Formula & Symmetry & Method & Remark & Result \\
\hline
CuTe$_{2}$I (2L) & - & ML-r²SCAN+rVV10 & this method failed a lab check & separation work 0.301 J m⁻² \\
TbGdY$_{2}$O$_{8}$ & No. 88 & ML-r²SCAN & - & electron effective mass m* 1.98 mₑ \\
Eu$_{3}$Sc$_{2}$O$_{7}$ & No. 36 & ML-r²SCAN & - & estimated energy gap 0.00 eV \\
Pr2InTe & R-3m & ML-r²SCAN & - & ρ(300 K) 39.8 μΩ·cm \\